# Neural-network predictions

When Tl3Sb [Pmm2] is calculated with ML-PBEsol+SOC, the electron-phonon resistivity at 300 K is 54 μΩ cm. When the Zn(0001)/TiO2-terminated BaTiO3(001) (cubic perovskite type) interface is calculated with ML-r2SCAN+rVV10 (remark: this method failed a lab check), the reversible work per unit area to separate the interface into two free surfaces is 0.76 J m-2. We ran ML-HSE06+SOC on the interface of GaAs0.9375Sb0.0625 with Si0.5625Ge0.4375, pseudomorphic on Si(110) (remark: this method failed a lab check) and found that its valence band offset Ev(GaAs0.9375Sb0.0625) − Ev(Si0.5625Ge0.4375) is 0.19 eV. We ran ML-r2SCAN on Pd3Bi2As [Cmc21] and found that its modulus of elasticity in shear is 25.0 GPa. When amorphous Sr0.64Si0.36O0.69N0.44 is calculated with an ML model of a learned potential, the density (d) is 4.01 g/cc. When Sr2AgGe [P21/m] is calculated with ML-r2SCAN, the modulus of elasticity in shear is 18.7 GPa. We ran ML-r2SCAN+rVV10 on a film of AlB2(0001) [P6/mmm] on Sb2TeSe2(0001) [R3m] (remark: this method failed a lab check) and found that its work per unit area to separate the interface into two free surfaces is 0.41 J m-2. We ran ML-r2SCAN on a neutral Pd vacancy in BaPdTl [P-62m] (Pd-rich) and found that its E_f is 0.81 eV.